Estimates, from a fitted model

# ML-estimated volume per atom [Å³ per atom]; ML-estimated bulk modulus B [GPa]; ML-estimated melting point [K]
F₅I₈N is 29.9 12 330
sodium praseodymium strontium oxide NaPrSrO₃ is 15.74 90 1900
C₅H₉F₄Li₂NO₂ is 9.06 16 410
barium iron arsenide BaFe₅As₃ [P2₁/m, #11] is 16.59 90 1400
barium strontium chromium nitride Ba₂SrCrN₄ [Fddd, #70] is 18.46 74 1600
RbAl(SO4)2 is 13.50 33 1000
Ca2B4Pd5 is 13.93 150 1600
rubidium hafnium bromide Rb₂HfBr₆ is 33.9 14 1100